Values estimated by a neural network for known or invented materials (not simulated directly).

* Cu2GaAlSe2S2 [#5], niobium atom occupying a gallium lattice site (Nb(Ga)): ML-HSE06 hybrid DFT (remark: further charges may be stable) (0/-) thermodynamic transition level above the valence band edge 1.93 eV
* SrMgTe2 [R-3m], I on Te's site: ML-DD-RSH-CAM (remark: further charges may be stable) (0/-) thermodynamic transition level above the valence band edge 2.78 eV
* Sr6Sc2Ga4O15 [#5], sodium atom occupying a strontium lattice site (Na(Sr)): ML-HSE06 hybrid DFT (remark: further charges may be stable) (0/-) thermodynamic transition level above the valence band edge 0.63 eV
* MgSi2Se5 [#122], silicon vacancy (V(Si)): ML-DD-RSH-CAM (remark: further charges may be stable) (0/-) thermodynamic transition level above the valence band edge 2.04 eV